Ag$_2$In$_2$Se$_3$O (#5), V$_\text{O}$ by ML-r2SCAN with HSE06 band edges (remark: further charges may be stable) → transition level above valence band (0/-1) 0.97 eV
MgCdTe2 (Pmc21), V on Mg's site by ML-HSE06 hybrid DFT (remark: further charges may be stable) → transition level above valence band (0/-1) 2.50 eV
yttrium orthoniobate (#15), H$_\text{i}$ by ML-DD-RSH-CAM (remark: further charges may be stable) → transition level above valence band (0/-1) 5.08 eV
Na4SiO4 (Cmcm), Si vacancy by ML-HSE06 hybrid DFT (remark: further charges may be stable) → transition level above valence band (0/-1) 2.70 eV
BaSr$_2$O$_3$ (#71), N$_\text{O}$ by ML-r2SCAN with HSE06 band edges (remark: further charges may be stable) → transition level above valence band (0/-1) 2.27 eV
LiCuMgSiS4 (P21), Li on Cu's site by ML-r2SCAN with HSE06 band edges (remark: further charges may be stable) → transition level above valence band (0/-1) 3.13 eV
beryllium monosulfide (#216), Cu$_\text{Be}$ by ML-r2SCAN with HSE06 band edges (remark: further charges may be stable) → transition level above valence band (0/-1) 1.86 eV
TiWN4H2 (Pm), W on N's site by ML-HSE06 hybrid DFT (remark: further charges may be stable) → transition level above valence band (0/-1) 2.07 eV
copper cadmium germanium sulfide (#31), Li$_\text{Cd}$ by ML-DD-RSH-CAM (remark: further charges may be stable) → transition level above valence band (0/-1) 0.35 eV
Ge(SeO$_3$)$_2$ (#205), Cr$_\text{Ge}$ by ML-r2SCAN with HSE06 band edges (remark: further charges may be stable) → transition level above valence band (0/-1) 2.84 eV
BaMg$_5$As$_4$ (#164), C$_\text{As}$ by ML-HSE06 hybrid DFT (remark: further charges may be stable) → transition level above valence band (0/-1) 0.05 eV
CaMgGe$_2$O$_6$ (#15), Fe$_\text{Ca}$ by ML-HSE06 hybrid DFT (remark: further charges may be stable) → transition level above valence band (0/-1) 5.12 eV
Sr2MgWO6 (P21/c), Li on Sr's site by ML-DD-RSH-CAM (remark: further charges may be stable) → transition level above valence band (0/-1) 1.99 eV
KTcO4 (I41/a), N on O's site by ML-r2SCAN with HSE06 band edges (remark: further charges may be stable) → transition level above valence band (0/-1) 3.07 eV
Cd$_2$ZnTe$_2$Se (#36), C$_\text{Te}$ by ML-DD-RSH-CAM (remark: further charges may be stable) → transition level above valence band (0/-1) 0.59 eV
CdGa$_4$As$_4$S (#160), N$_\text{As}$ by ML-HSE06 hybrid DFT (remark: further charges may be stable) → transition level above valence band (0/-1) 1.41 eV
NiFe$_2$V$_3$(PO$_4$)$_6$ (#1), Nb$_\text{Fe}$ by ML-HSE06 hybrid DFT (remark: further charges may be stable) → transition level above valence band (0/-1) 2.28 eV
α-La$_2$W$_2$O$_9$, vanadium atom occupying a W lattice site by ML-r2SCAN with HSE06 band edges (remark: further charges may be stable) → transition level above valence band (0/-1) 1.33 eV
SbSiN (Pca21), interstitial N by ML-HSE06 hybrid DFT (remark: further charges may be stable) → transition level above valence band (0/-1) 0.28 eV
sperrylite (platinum diarsenide), Co$_\text{As}$ by ML-DD-RSH-CAM (remark: further charges may be stable) → transition level above valence band (0/-1) 0.19 eV
ordered Cd$_{0.5}$Zn$_{0.5}$Se (#115), Li$_\text{Zn}$ by ML-r2SCAN+rVV10 with HSE06 band edges (remark: further charges may be stable) → transition level above valence band (0/-1) 0.06 eV
Bi2Si3O9 (P63/m), Al on Si's site by ML-r2SCAN with HSE06 band edges (remark: further charges may be stable) → transition level above valence band (0/-1) 0.97 eV
Cu$_2$CdSnTeS$_3$ (#8), N$_\text{S}$ by ML-r2SCAN+rVV10 with HSE06 band edges (remark: further charges may be stable) → transition level above valence band (0/-1) 0.09 eV
AlBiSe (Pm), Bi vacancy by ML-r2SCAN+rVV10 with HSE06 band edges (remark: further charges may be stable) → transition level above valence band (0/-1) 0.80 eV